Machine-learning estimates

* Li2Cs2SiS4 (P-1, no. 2), V_S: ML-r2SCAN with HSE06 band edges (remark: further charges may be stable) (+/0) thermodynamic transition level above the valence band edge 1.61 eV
* TiLi8P4 (P4_2mc, no. 105), Ti_i: ML-DFT-HSE06 (remark: further charges may be stable) (+/0) thermodynamic transition level above the valence band edge 1.64 eV
* GaAs (F-43m), S on As's site: ML-DD-RSH-CAM (remark: further charges may be stable) (+/0) thermodynamic transition level above the valence band edge 1.49 eV
* lanthanum selenite (Pnma, no. 62), F_O: ML-DD-RSH-CAM (remark: further charges may be stable) (+/0) thermodynamic transition level above the valence band edge 2.98 eV
* Cu2NiSnSe4 (Cmc21), interstitial Se: ML-DD-RSH-CAM (remark: further charges may be stable) (+/0) thermodynamic transition level above the valence band edge 0.41 eV
* Ga2SbAs (P-4m2), Si on Ga's site: ML-DFT-HSE06 (remark: further charges may be stable) (+/0) thermodynamic transition level above the valence band edge 0.63 eV
* Zn3TeS2 (Cc), Al on Zn's site: ML-DFT-HSE06 (remark: further charges may be stable) (+/0) thermodynamic transition level above the valence band edge 2.57 eV
* ordered GeSe0.5S0.5 (Pmn2_1, no. 31), Se_Ge: ML-DFT-HSE06 (remark: further charges may be stable) (+/0) thermodynamic transition level above the valence band edge 0.14 eV
* NbAg3Te2S2 (Cmm2, no. 35), Ag_Nb: ML-DFT-HSE06 (remark: further charges may be stable) (+/0) thermodynamic transition level above the valence band edge 0.09 eV
* SrCaYBiO6 (P-4n2), interstitial Y: ML-r2SCAN with HSE06 band edges (remark: further charges may be stable) (+/0) thermodynamic transition level above the valence band edge 3.32 eV
* BaAl2O7B2 (R32, no. 155), Ge_Al: ML-DFT-HSE06 (remark: further charges may be stable) (+/0) thermodynamic transition level above the valence band edge 4.19 eV
* Fe2Zn3SiS8 (P2_1, no. 4), H_i: ML-DFT-HSE06 (remark: further charges may be stable) (+/0) thermodynamic transition level above the valence band edge 1.60 eV